Estimates, from a fitted model

Columns: ML-estimated elastic constant C44 [GPa]; ML-estimated point of fusion [K]; ML-estimated Young's modulus [GPa]; ML-estimated linear coefficient of thermal expansion [10⁻⁶/K]
AsMo, 132 1929 265 8.0
Mg2Si3O8, 92 1645 218 7.5
Ca2.97Mg0.03Fe1.96Al0.04Si3O12, 82 1809 220 6.8
Ca3MgNb2O9, 84 2157 205 10.1
Nb17Sn4B6C, 115 2232 280 7.8
CaZn4Ga8, 37.5 777 95 19.0
GdCo3, 38.6 1449 115 11.8
Mg3Ga2, 24.8 755 60 21.7